Estimates, from a fitted model

For each compound: ML-estimated modulus of elasticity [GPa]; ML-estimated compression modulus [GPa]
Ba2CuC | 30.3 28.5
La2Zn2PSbO2 | 87 76
Ir2CS | 189 216
Si0.98In0.02 | 133 91
Ge2CdHo2 | 130 83
Sr3Ge3B2O12 | 142 110
Sc0.75Yb1.25Si2O7 | 198 157
ordered Ti0.2Zr0.8C (Fm-3m) | 406 220
PrMn6Ge6 | 204 122
Ta0.26Zr0.74C | 462 246
CaTa3C | 192 147
Ga2SC | 164 118
Ti0.84V0.16N | 438 302
HfZrMoC3 | 430 255
Fe6Cu16Ge7 | 152 140
Co0.52Mn0.48Cr2O4 | 193 205